{"compound": "amorphous Hf79Nb21 oxide", "method": "ML-r2SCAN with HSE06's shift", "remark": "a learned potential made the glass; this method failed a lab check", "RI at 633 nm": 2.135}
{"compound": "Gd₃CuO₆", "space_group": "Ia3̄", "method": "ML-r²SCAN", "absolute infrared intensity of the most intense band [km/mol]": 2690}